* Ba3P6O6N8 (P-3, #147), (10-11) face, from the bulk band edges: ML-r²SCAN ionization potential 5.5 eV
* Sr6Mn(CN2)2N3 (P21212, #18), (010) face, from the bulk band edges: ML-r²SCAN ionization potential 2.4 eV
* La2NiS4 (Cmce, #64), (130) face, from the bulk band edges: ML-HSE ionization potential 5.3 eV
* hafnium(IV) sulfate (Pnma, #62), (010) face, from the bulk band edges: ML-r²SCAN ionization potential 9.5 eV
* PbAc2(MnO4)2(OH)2 (C2/m, #12), (201) face, from the bulk band edges: ML-HSE ionization potential 6.5 eV
* La4MoO6 (R-3c, #167), (11-23) face, from the bulk band edges: ML-r²SCAN ionization potential 2.8 eV
* K3WF8 (Cmc21), (110) surface, from the bulk band edges: ML-HSE ionization potential 5.0 eV
* HfAs2O5 (Pbcn, #60), (110) face, from the bulk band edges: ML-HSE ionization potential 6.8 eV
* MnPoO3 (Ibca), (011) surface, from the bulk band edges: ML-HSE ionization potential 4.9 eV
* CaSnO3 (P21/c), (010) surface, from the bulk band edges: ML-r²SCAN ionization potential 6.8 eV
* MgZr4Ti4O17 (Cmcm, #63), (110) face, from the bulk band edges: ML-HSE ionization potential 7.8 eV
* bismuth(III) sulfide (P21/m, #11), (21-1) face, from the bulk band edges: ML-r2SCAN+rVV10 ionization potential 5.7 eV
* Y8MnNi8Bi7 (F-43m, #216), (110) face, from the bulk band edges: ML-HSE ionization potential 3.8 eV
* type III KGdP4O12, (10-1) face, from the bulk band edges: ML-r²SCAN ionization potential 8.0 eV
* CaAg2HfO4 (C2/c, #15), (110) face, from the bulk band edges: ML-r2SCAN+U ionization potential 5.1 eV
* Li2NpN2 (P-3m1, #164), (10-11) face, from the bulk band edges: ML-HSE ionization potential 2.9 eV
* ordered Mg0.75Zn0.25Br2 (C2, #5), (201) face, from the bulk band edges: ML-HSE ionization potential 8.0 eV
* indium niobate (C2/m, #12), (101) face, from the bulk band edges: ML-HSE ionization potential 7.9 eV
* ZnMoO4 (P-1), (011) surface, from the bulk band edges: ML-HSE ionization potential 8.6 eV
* SrMn2P2 (I4/mmm), (103) surface, from the bulk band edges: ML-r²SCAN ionization potential 3.7 eV
* praseodymium oxyselenide (P-3m1, #164), (01-11) face, from the bulk band edges: ML-r²SCAN (remark: 4f levels left out) ionization potential 5.1 eV
* SnLaCuS3 (Pnma), (110) surface, from the bulk band edges: ML-r²SCAN ionization potential 4.9 eV
* HgP2 (P43212, #96), (101) face, from the bulk band edges: ML-HSE ionization potential 5.4 eV
* SmOF (P4/nmm), (101) surface, from the bulk band edges: ML-HSE (remark: 4f levels left out) ionization potential 7.1 eV